a-(Y<sub>2</sub>O<sub>3</sub>)<sub>0.274</sub>(SiO<sub>2</sub>)<sub>0.548</sub>(CaO)<sub>0.178</sub> was studied in ML-r²SCAN (remark: a learned potential made the glass), where its static dielectric constant equals 11.3.
Within ML-r²SCAN, a-(Al<sub>2</sub>O<sub>3</sub>)<sub>0.449</sub>(Sc<sub>2</sub>O<sub>3</sub>)<sub>0.126</sub>(BaO)<sub>0.22</sub>(SiO<sub>2</sub>)<sub>0.205</sub> (remark: a learned potential made the glass) is found to have a static dielectric constant of 9.8.
amorphous Al65Mg32H3 at 2.318 g/cm³ was studied in ML-r²SCAN (remark: a learned potential made the glass), where its static dielectric constant equals 15.1.
Within ML-r²SCAN, a-(SiO<sub>2</sub>)<sub>0.721</sub>(GeO<sub>2</sub>)<sub>0.186</sub>(B<sub>2</sub>O<sub>3</sub>)<sub>0.049</sub>(Y<sub>2</sub>O<sub>3</sub>)<sub>0.044</sub> (remark: a learned potential made the glass) is found to have a static dielectric constant of 4.91.